To the reader: each result here is what a machine-learned model estimates the named functional would give, not a calculation or measurement. Some random noise has been added.

Going by ML-r²SCAN, the work of separation after relaxation for the In(101)/ZnO(11-20) (wurtzite structure) stack with chlorine at a coverage of 1.17 ML between the layers (remark: not checked against measurements) should be about 0.7 J m⁻².
Density functional theory with ML-r2SCAN+rVV10 puts the work of separation (relaxed, with the impurity staying on whichever surface gives the lower energy) for W(110) on HfO2(110) (polar orthorhombic hafnia structure) with sulfur at 7.5 atoms per nm² trapped beneath the film (remark: this method failed a lab check: a work of adhesion's change between two substrates) at 0.8 J m⁻².
ML-r²SCAN puts the impurity-modified work of separation for TaN(10-11) (ε-TaN structure) coated with Os(0001), with an amount of zirconium equivalent to 0.12 ML at the boundary (remark: not checked against measurements) at 2.0 J m⁻².
For the work of separation (relaxed, with the impurity staying on whichever surface gives the lower energy) for the Al(111)/Hf-terminated HfB2(0001) (aluminium diboride structure) boundary decorated with boron at an areal density of 3.4 nm^-2 (remark: this method has passed no lab check, and failed one on pairs that react), the ML-r2SCAN+rVV10 value is 3.8 J m⁻².
With ML-r2SCAN+rVV10, the relaxed separation energy per unit area for an overlayer of Nb(110) on ZrO2(100) (polar orthorhombic hafnia structure) with a sheet density of 1.3e15 oxygen atoms per cm² at the buried interface (remark: this method failed a lab check: a work of adhesion's change between two substrates) is 1.5 J m⁻².
For the Au(001)/IrO2(110) (rutile structure) stack with 7.5 hydrogen atoms per square nanometre between the layers (remark: this method has passed no lab check, and failed one on pairs that react), the film-substrate work of separation (including relaxation, with the impurity remaining on the surface where it is more stable) at the ML-r2SCAN+rVV10 level of theory is 0.8 J m⁻².
When Rh(001) deposited over fluorine at a coverage of 1/2 ML on HfO2(-111) (baddeleyite structure) (remark: this method failed a lab check: a work of adhesion's change between two substrates) is treated with ML-r2SCAN+rVV10, the work of adhesion (energy per area to part the interface into relaxed surfaces, leaving the impurity where the energy is lower) is 1.8 J m⁻².
For a system consisting of the Cd(0001)/V-terminated SrVO3(001) (cubic perovskite structure) stack with boron at an areal density of 11.0 nm^-2 between the layers (remark: not checked against measurements), the ML-r²SCAN work of separation is 1.09 J m⁻².
For reference, the ML-r2SCAN+rVV10 interfacial work of separation (both surfaces relaxed, impurity retained by the one that binds it more strongly) for an overlayer of TiAl(101) on ZrO2(210) (polar orthorhombic hafnia structure) with chlorine impurities at 2.6e14 cm⁻² at the buried interface (remark: this method failed a lab check: a work of adhesion's change between two substrates) is 0.9 J m⁻².
The relaxed separation work obtained with ML-r2SCAN+rVV10 for the Ru(0001)/HfO2(001) (baddeleyite structure) boundary decorated with 0.23 ML of oxygen (remark: this method failed a lab check: a work of adhesion's change between two substrates) is about 2.0 J m⁻².
For an overlayer of NiAl(110) on TaN(110) (rock salt structure) with 3.7 atoms/nm² of chlorine at the buried interface (remark: not checked against measurements), the relaxed work of separation (impurity left on the energetically preferred surface) at the ML-r²SCAN level of theory is 0.1 J m⁻².
The ML-r2SCAN+rVV10 relaxed work of adhesion for a layer of Ir(111) on a substrate of RuO2(101) (rutile structure) with an amount of hydrogen equivalent to 1/4 ML sandwiched between them (remark: this method has passed no lab check, and failed one on pairs that react) is 1.9 J m⁻².
What does ML-r²SCAN give for the work of separation (relaxed, with the impurity staying on whichever surface gives the lower energy) of an interface holding hydrogen at an areal density of 7.8 nm^-2 between Sr(111) and Al-terminated V2AlC(0001) (211 MAX structure) (remark: not checked against measurements)? 0.84 J m⁻².
